Estimates for ideal, clean interfaces

ML-r²SCAN+rVV10 predicts that the ZnF2(100)–Zr(0001) interface (remark: this method has passed no lab check, and failed one on pairs that react) has an ideal work of separation (W_sep) of 2.9 J m-2.